{"formula": "lanthanum zirconate (110) on a potassium trisulfide (110) substrate", "xc": "ML-r2SCAN+rVV10 with HSE06 band edges", "valence offset (film less substrate) [eV]": -2.04}
{"formula": "cesium auride (110) on an ε-GaSe(0001) substrate", "xc": "ML-r2SCAN+rVV10 with HSE06 band edges", "valence offset (film less substrate) [eV]": 1.73}
{"formula": "chromium sulfide bromide (001) on a Sr2ZnN2(110) substrate", "xc": "ML-r2SCAN+rVV10 with HSE06 band edges", "valence offset (film less substrate) [eV]": -1.08}
{"formula": "I4/mmm Ba2SnO4(001) on P21/c La2Si2O7(011)", "xc": "ML-r2SCAN+rVV10 with HSE06 band edges", "valence offset (film less substrate) [eV]": 0.64}
{"formula": "P3121 Se(10-10) on Pn-3m Cu2O(110)", "xc": "ML-r2SCAN+rVV10 with HSE06 band edges", "valence offset (film less substrate) [eV]": -0.19}
{"formula": "sodium bromide (100) on a Ba2OTe(001) substrate", "xc": "ML-r2SCAN+rVV10 with HSE06 band edges", "valence offset (film less substrate) [eV]": -2.15}
{"formula": "silver tetrafluoroaurate (112) on a Bi2In4S9(101) substrate, coincidence cell 2", "xc": "ML-r2SCAN+rVV10 with HSE06 band edges", "valence offset (film less substrate) [eV]": -1.19}
{"formula": "strontium dialuminate (100) on a Gd3GaO6(110) substrate", "xc": "ML-r2SCAN+rVV10 with HSE06 band edges", "remark": "4f levels left out", "valence offset (film less substrate) [eV]": -0.32}